# Estimates from a network trained on simulations for possibly hypothetical materials

When Be2Cu4As2SO2 (C222) is calculated with ML-HSE06, the predicted band gap Eg is 0.00 eV. We ran ML-r²SCAN+rVV10 on La8Si3GeI8 (Cc) and found that its predicted band gap Eg is 0.00 eV. When glassy Zr–P–Te (32 at.% Zr, 10 at.% P and 58 at.% Te) is calculated with ML-r²SCAN+rVV10 (remark: a learned potential made the glass), the formation energy E_f is -0.61 eV per atom. When glassy Y-Si-Ta-O-N (cation ratio Y:Si:Ta = 39:33:28, N/(N+O) = 0.21) is calculated with ML-r2SCAN (remark: a learned potential made the glass), the energy of formation is -2.84 eV per atom. When Mn2InAlSe3S (P1) (temperature: 300 K) is calculated with ML-r2SCAN, the isotopically pure lattice thermal conductivity is 1.76 W/mK. When amorphous Se37Zn35Ge28 oxide is calculated with ML-r²SCAN+rVV10 (remark: a learned potential made the glass), the Young's modulus is 52.3 GPa. We ran ML-r²SCAN+rVV10 on amorphous Hf90Lu10 oxide (remark: a learned potential made the glass) and found that its formation energy E_f is -3.74 eV per atom. When a Li_Ca center in SrCa4P8 (Pbcm) is calculated with ML-r²SCAN with HSE06 band edges (remark: further charges may be stable), the E(+/0) - E_VBM is 0.15 eV.